Near room temperature, the ML-estimated elastic stiffness c_11 of Ru0.95Ni0.05 is 590 GPa. Near room temperature, the ML-estimated elastic stiffness c_11 of the holmium zirconium oxide Ho2Zr2O7 is 320 GPa. Near room temperature, the ML-estimated elastic stiffness c_11 of the aluminum silicide Al3Si is 130 GPa.